Estimated by a model fitted to DFT

cubic AuZn(100) on a rhombohedral CaGa2As2(11-20) substrate
functional: ML-estimated r2SCAN+rVV10
remark: this method failed a lab check: work of separation
work of separation: 1.63 J/m²

cubic ZrRu(100) on a cubic PbTe(100) substrate
functional: ML-estimated r2SCAN+rVV10
remark: this method failed a lab check: work of separation
work of separation: 2.62 J/m²

tetragonal Ba4As2O(001) on a tetragonal ZnP2(001) substrate
functional: ML-estimated r2SCAN+rVV10
work of separation: 1.05 J/m²

fcc Ag(100) on a rhombohedral RbNdS2(10-11) substrate
functional: ML-estimated r2SCAN+rVV10
remark: this method failed a lab check: work of separation
work of separation: 0.5 J/m²

CuZn(110) on ZrO2(101) (tetragonal zirconia structure)
functional: ML-estimated r2SCAN+rVV10
remark: this method failed a lab check: a work of adhesion's change between two substrates
work of separation: 0.73 J/m²

α-Pt2Si(112) on an orthorhombic CoGe2(201) substrate
functional: ML-estimated r2SCAN+rVV10
work of separation: 2.6 J/m²

CoAl(110) on a fluorite-structured SrF2(111) substrate
functional: ML-estimated r2SCAN+rVV10
remark: this method failed a lab check: a work of adhesion's change between two substrates
work of separation: 0.44 J/m²

L10 NbIr(101) on a hexagonal Nb2AlC(10-10) substrate
functional: ML-estimated r2SCAN+rVV10
work of separation: 2.98 J/m²

cubic Mo3Ge(111) on a cubic DyH2(111) substrate
functional: ML-estimated r2SCAN+rVV10
work of separation: 2.74 J/m²

L12 HfIr3(110) on a trigonal Ta2C(0001) substrate
functional: ML-estimated r2SCAN+rVV10
work of separation: 6.7 J/m²

cubic RuAl(110) on a cubic V3Si(110) substrate
functional: ML-estimated r2SCAN+rVV10
work of separation: 4.63 J/m²

Cmcm InPO4(011) on I41/a AgTcO4(001)
functional: ML-estimated r2SCAN+rVV10
work of separation: 0.89 J/m²

tetragonal Sn(110) on an orthorhombic Zn2SnO4(100) [spinel (110)] substrate
functional: ML-estimated r2SCAN+rVV10
remark: this method failed a lab check: work of separation
work of separation: 1.47 J/m²

Pnnm RuSb2(010) on I4/mmm Dy2O2Te(101)
functional: ML-estimated r2SCAN+rVV10
work of separation: 0.6 J/m²

hexagonal La(0001) on an orthorhombic Y3TaO7(110) substrate
functional: ML-estimated r2SCAN+rVV10
remark: this method failed a lab check: work of separation
work of separation: 1.84 J/m²

NaTl-type LiGa(100) on a fcc Cu(111) substrate
functional: ML-estimated r2SCAN+rVV10
work of separation: 2.25 J/m²

orthorhombic CuTe(001) on a fcc Cu(110) substrate
functional: ML-estimated r2SCAN+rVV10
work of separation: 1.2 J/m²

cubic CoSi(110) on a fcc Ag(110) substrate
functional: ML-estimated r2SCAN+rVV10
work of separation: 2.1 J/m²

orthorhombic Ca3SiO(100) on a cubic Cu3NbS4(110) substrate
functional: ML-estimated r2SCAN+rVV10
work of separation: 1.45 J/m²

tetragonal Mo5Si3(110) on a cubic ZrC(100) substrate
functional: ML-estimated r2SCAN+rVV10
work of separation: 3.46 J/m²

hexagonal LaGa2(10-11) on a tetragonal Cu2ZnSiTe4(110) substrate
functional: ML-estimated r2SCAN+rVV10
remark: this method failed a lab check: work of separation
work of separation: 1.06 J/m²

orthorhombic Hf3AlN(021) on a monoclinic TaS3(10-2) substrate
functional: ML-estimated r2SCAN+rVV10
work of separation: 2.74 J/m²

monoclinic Bi2O3(10-1) on a cubic Rb3AuO(110) substrate
functional: ML-estimated r2SCAN+rVV10
work of separation: 0.81 J/m²

cubic DyH2(111) on an orthorhombic Zr3AlN(010) substrate
functional: ML-estimated r2SCAN+rVV10
work of separation: 1.96 J/m²

D0a TaNi3(100) on a C40 NbGe2(10-10) substrate
functional: ML-estimated r2SCAN+rVV10
work of separation: 3.68 J/m²

Ag(001) on a cubic perovskite-structured SrVO3(110) substrate
functional: ML-estimated r2SCAN+rVV10
remark: this method has passed no lab check, and failed one on pairs that react
work of separation: 0.79 J/m²

cubic LuS(100) on a tetragonal Ba2ZnN2(001) substrate
functional: ML-estimated r2SCAN+rVV10
remark: this method failed a lab check: work of separation
work of separation: 0.66 J/m²

P4/mbm Nb3B2(111) on P42/mnm TiO2(101)
functional: ML-estimated r2SCAN+rVV10
remark: this method failed a lab check: work of separation
work of separation: 3.15 J/m²

pyroxene-type BiGaO3(010) on a cubic Rb2S(111) substrate
functional: ML-estimated r2SCAN+rVV10
work of separation: 0.84 J/m²

cubic TbHg(100) on an α-Ga(001) substrate
functional: ML-estimated r2SCAN+rVV10
work of separation: 2.42 J/m²

Cd(0001) on an anti-CdI2-structured Ta2C(0001) substrate
functional: ML-estimated r2SCAN+rVV10
remark: this method has passed no lab check, and failed one on pairs that react
work of separation: 2.83 J/m²

rhombohedral Ga2O3(10-11) on an orthorhombic AlGaN2(010) [wurtzite (10-10)] substrate
functional: ML-estimated r2SCAN+rVV10
work of separation: 1.86 J/m²